These calculated values have been blurred a little, so none is exact

* HfO2 (Pca21), magnesium on the hafnium site next to zirconium on the hafnium site: approximate HSE06 (remark: the host may rearrange around Mg_Hf–Zr_Hf(+1)) energy of the +1/0 transition above the valence band top 0.89 eV
* sapphire (Al2O3), hafnium substituting for aluminum beside substitutional germanium on the aluminum sublattice: approximate HSE06 ε(-1/-2) referenced to the valence band edge 6.93 eV